Ca4ZrIr2O10 (P-3, no. 147) was studied in ML-r²SCAN, where its predicted band-gap energy equals 0.00 eV.
amorphous Si47B30Ti14Zr9 oxynitride with 58% N was studied in ML-r2SCAN+rVV10 (remark: a learned potential made the glass), where its tensile modulus equals 135 GPa.
Within ML-r2SCAN+rVV10, ScIr2O7 (Pbcn, no. 60) is found to have a ΔHf of -1.49 eV/atom.
Within ML-r2SCAN+rVV10, ordered Cs0.5Rb0.5ScTe2 (P4mm, no. 99) is found to have a shear modulus of 13.2 GPa.
the LiMnF3 (11-20) surface (R3c, no. 161) was studied in ML-r2SCAN+U, where its ionization potential equals 6.34 eV.
a neodymium monotelluride (100) contact to silver tetrafluoroaurate (101) was studied in ML-r2SCAN+rVV10 with HSE06 band edges (remark: this method failed a lab check; 4f levels left out), where its n-type Schottky barrier height equals 0.74 eV.
scandium fluoride (110) on a boron(01-12) substrate was studied in ML-r2SCAN+rVV10 (remark: this method failed a lab check), where its work of separation (WoS) equals 1.50 J m-2.
the ZrGa2Al (111) surface (P4/mmm, no. 123) was studied in ML-r²SCAN, where its E_vac − EF equals 4.30 eV.